At the ML-GW (G₀W₀@r2SCAN) level, K3SeF in Pm-3m, cubic shows a predicted energy band gap of 4.66 eV.

According to ML-r2SCAN+U, Gd2V3MoO10 in Pnma, orthorhombic has a heat of formation of -2.92 eV per atom.

At the ML-r²SCAN level, CoSi on Ga2AsP(110) shows an energy per unit interface area of 1.80 J/m2.

At the ML-r2SCAN with HSE06 band edges level, a nitrogen substitutional on sulfur (N(S)) in AgCuIn2S4 in I-42m, tetragonal (remark: further charges may be stable) shows a (+/0) donor level above the valence band of 0.06 eV.

At the ML-r2SCAN+rVV10 with HSE06 band edges level, ScPt3(100)/AgIn5Se8(001) (remark: this method failed a lab check) shows an n-type Schottky barrier height of 0.46 eV.

According to ML-r2SCAN+rVV10 with HSE06 band edges, the single-layer Sb2Te3/Pd(100) interface (remark: this method failed a lab check) has an n-type Schottky barrier height of 0.03 eV.

At the ML-r²SCAN level, Ca2La2O7 in Fd-3m, cubic shows a shear elastic modulus of 43.9 GPa.

At the ML-HSE06 level, arsenic-antimony-selenium-sulfur glass (15 at.% As, 23 at.% Sb, 46 at.% Se and 16 at.% S) (remark: a learned potential made the glass) shows a predicted Eg (without band tails) of 2.03 eV.